GaCuAuNb in F-43m was studied in ML-r2SCAN, where its plasma frequency equals 3.48 eV.

Within ML-r2SCAN, Sb7Pd2Ge in P3m1 is found to have a plasma frequency of 4.09 eV.

Sc2Ti2In in P4/mbm was studied in ML-r2SCAN, where its plasma frequency equals 1.87 eV.

Within ML-r2SCAN, Ir2Sn19Ni19V15Al2Hf3 in Amm2 is found to have a plasma frequency of 1.28 eV.

BaPt2AlSn in P4/nmm was studied in ML-r2SCAN, where its plasma frequency equals 4.30 eV.

SnRu2La2 in C2/c was studied in ML-r2SCAN, where its plasma frequency equals 1.72 eV.

Within ML-r2SCAN, AlS2 in R3m is found to have a plasma frequency of 3.46 eV.

Te3In4Ge4 in Immm was studied in ML-r2SCAN, where its plasma frequency equals 4.24 eV.